Machine-learning estimates, not calculations

We ran estimated r2SCAN+rVV10 on cubic Ca (100) covered by hexagonal Sc$_5$Ge$_3$ (10-10) and found that its interface separation energy is 1.63 J m⁻².